These calculated values have been blurred a little, so none is exact.

In this work, the segregation energy (from the interior of Ge) for Te_Ge or Te_Si at the Ge/Si(001) interface (0.84×10¹⁴ per cm²) at the approximate r²SCAN level is about -0.2 eV.
If you need the segregation energy (from the interior of Ge) for the Ge/Si(001) heterojunction with Li incorporated interstitially at the interface (1.69×10¹⁴ per cm²), approximate HSE06 gives -0.10 eV.
This section concerns Zn_Ge or Zn_Si at the Ge/Si(111) interface (1.95×10¹⁴ per cm²), whose segregation energy (from the interior of Si) in approximate HSE06 is about -0.9 eV.
For the segregation energy (from the interior of Si0.5Ge0.5) for the Si0.5Ge0.5/Si(111) heterojunction with Br incorporated interstitially at the interface (1.95×10¹⁴ per cm²) (remark: another sort of site lies lower; the alloy is an ordered stand-in), the approximate HSE06 value is 0.04 eV.
[approximate r²SCAN] The segregation energy (from the interior of Ge) for the Si0.5Ge0.5/Ge(001) heterojunction with Cl incorporated interstitially at the interface (1.55×10¹⁴ per cm²) (remark: the alloy is an ordered stand-in) is about -0.1 eV.
In the case of the Si0.5Ge0.5/Si(110) heterojunction with O incorporated interstitially at the interface (1.19×10¹⁴ per cm²) (remark: the alloy is an ordered stand-in), the segregation energy (from the interior of Si) from approximate r²SCAN is about -0.19 eV.
We report the approximate r²SCAN segregation energy (from the interior of Ge) for Li as an interstitial at the interface of Ge on Si(001) (1.69×10¹⁴ per cm²) as about -0.10 eV.
The approximate HSE06 data give the segregation energy (from the interior of Si) for Bi_Ge or Bi_Si at the Ge/Si(111) interface (1.95×10¹⁴ per cm²) as 0.04 eV.
System: the Zn-for-Al or Zn-for-Ga substitution at the heterointerface of Al0.5Ga0.5As on (001)-oriented GaAs (0.78×10¹⁴ per cm²); functional: approximate r²SCAN; segregation energy (from the interior of Al0.5Ga0.5As): -0.1 eV.
Approximate HSE06 predicts the segregation energy (from the interior of GaN) for B in place of Al or Ga at the interface of Al0.25Ga0.75N on GaN(0001) (2.85×10¹⁴ per cm²) to be about -0.12 eV.
[approximate r²SCAN] The segregation energy (from the interior of GaSb) for bismuth occupying the antimony site at the boundary between the InAs layer and the underlying GaSb(001) (1.33×10¹⁴ per cm²) is 0.08 eV.
Question: For the Si0.75Ge0.25/Si(110) heterojunction with H incorporated interstitially at the interface (1.19×10¹⁴ per cm²) (remark: the alloy is an ordered stand-in), what is the segregation energy (from the interior of Si) in approximate HSE06? Answer: 0.04 eV.
In the approximate r²SCAN description of the Ge/Si(110) heterojunction with O incorporated interstitially at the interface (0.8×10¹⁴ per cm²), the segregation energy (from the interior of Ge) is about -1.60 eV.
We report the approximate r²SCAN segregation energy (from the interior of InP) for Al in place of Ga or In at the interface of In0.5Ga0.5As on InP(001) (1.43×10¹⁴ per cm²) as -0.01 eV.
The segregation energy (from the interior of Ge) for S_Ge at the GaAs/Ge(110) heterointerface (1.46×10¹⁴ per cm²) (remark: another sort of site lies lower), according to approximate HSE06, is -0.48 eV.
Modelling C in place of Sb at the interface of InAs on GaSb(001) (1.33×10¹⁴ per cm²) with approximate HSE06, one finds that the segregation energy (from the interior of GaSb) is -0.1 eV.
According to approximate r²SCAN, the segregation energy (from the interior of Al0.25Ga0.75N) for Si in place of Al or Ga at the interface of Al0.25Ga0.75N on GaN(0001) (0.95×10¹⁴ per cm²) equals about 0.0 eV.
